ML-r2SCAN+U gives triclinic Na2NiSi4O10 (P-1, no. 2) an elastic constant (C44) of 41 GPa.
ML-r2SCAN+U gives rhombohedral MgMnF6 (R-3, no. 148) an elastic constant (C44) of 59 GPa.
ML-DFT (r2SCAN) gives Hf6Al3V2Mo (Cmm2) an elastic constant (C44) of 69 GPa.
ML-DFT (r2SCAN) gives trigonal Pd13Sn9 (P3121, no. 152) an elastic constant (C44) of 36 GPa.
ML-r2SCAN+rVV10 predicts that triclinic C14H18Au2I4N2 (P-1, no. 2) has an elastic constant (C44) of 5 GPa.
ML-r2SCAN+U predicts that rhombohedral NiMnCl6 (R-3, no. 148) has an elastic constant (C44) of 17 GPa.
ML-DFT (r2SCAN) predicts that rhombohedral SrNiAu2 (R-3m, no. 166) has an elastic constant (C44) of 29 GPa.
ML-DFT (r2SCAN) gives tetragonal Tb2ScIr4Ge3 (P-4m2, no. 115) an elastic constant (C44) of 42 GPa.